ML-r2SCAN with HSE06 band edges gives 6H-SiC (0001̄) with a TiAl₂ overlayer (remark: this method failed a lab check) a barrier height Φ_Bn of 1.39 eV.